Machine-learning estimates, not calculations

1. orthorhombic Zn2SnO4(001) [spinel (100)] on cubic RuSe2(100): surrogate r²SCAN+rVV10 work of separation W_sep 0.81 J m-2